Estimated by a model fitted to DFT

β-Ga2O3 (space group C2/m), As–Ca defect pair (As_{Ga}–Ca_{Ga})
functional: surrogate HSE06 hybrid DFT
remark: shallow levels aren't counted
transition level below conduction band (+1/-1): 0.86 eV

hexagonal La2O3 (space group P-3m1), Nb–Se defect pair (Nb_{La}–Se_{O})
functional: surrogate HSE06 hybrid DFT
remark: shallow levels aren't counted
transition level below conduction band (+4/+2): 3.84 eV

2H-WSe2, Sb–Sc defect pair (Sb_{W}–Sc_{W})
functional: ML-predicted HSE06 hybrid DFT
remark: shallow levels aren't counted
transition level below conduction band (0/-1): 0.97 eV

quartz (SiO2) (space group P3_221), Lu–Zr defect pair (Lu_{Si}–Zr_{Si})
functional: ML-predicted HSE06 hybrid DFT
remark: shallow levels aren't counted
transition level below conduction band (+1/0): 6.76 eV

monoclinic ordered Hf0.5Zr0.5O2 (space group Pc), Sr–vacancy defect pair (Sr_{Hf}–v_{Zr}), ordered alloy
functional: ML-predicted HSE06 hybrid DFT
remark: shallow levels aren't counted
transition level below conduction band (0/-2): 4.11 eV

monoclinic ZrO2 (space group P2_1/c), In–Fe defect pair (In_{Zr}–Fe_{i})
functional: ML-predicted HSE06 hybrid DFT
remark: shallow levels aren't counted
transition level below conduction band (-2/-3): 0.05 eV

alpha-CaF2, C–Sn defect pair (C_{F}–Sn_{Ca})
functional: estimated HSE06 hybrid DFT
remark: shallow levels aren't counted
transition level below conduction band (+3/+2): 5.97 eV

GaSb, Ca–Cl defect pair (Ca_{Ga}–Cl_{i})
functional: ML-HSE06 hybrid DFT
remark: shallow levels aren't counted
transition level below conduction band (0/-2): 0.15 eV

AlN, Mg–K defect pair (Mg_{Al}–K_{i})
functional: surrogate HSE06 hybrid DFT
remark: shallow levels aren't counted
transition level below conduction band (+1/0): 5.34 eV

α-Al2O3 (space group R-3c), Cd–Si defect pair (Cd_{Al}–Si_{Al})
functional: ML-predicted HSE06 hybrid DFT
remark: shallow levels aren't counted
transition level below conduction band (+2/+1): 7.95 eV

monoclinic HfO2 (space group P2_1/c), Te–N defect pair (Te_{O}–N_{i})
functional: ML-estimated HSE06 hybrid DFT
remark: shallow levels aren't counted
transition level below conduction band (-1/-3): 1.96 eV

AlAs, B–Cr defect pair (B_{Al}–Cr_{i})
functional: ML-predicted HSE06 hybrid DFT
remark: shallow levels aren't counted
transition level below conduction band (+2/+1): 1.72 eV

GaN, Cu–Cu defect pair (Cu_{Ga}–Cu_{i})
functional: estimated HSE06 hybrid DFT
remark: shallow levels aren't counted
transition level below conduction band (+1/0): 2.76 eV

beta-Si3N4 (space group P63/m), Ge on Si's site next to interstitial vanadium (V, which isn't a vacancy)
functional: ML-HSE06 hybrid DFT
remark: shallow levels aren't counted
transition level below conduction band (-2/-3): 0.03 eV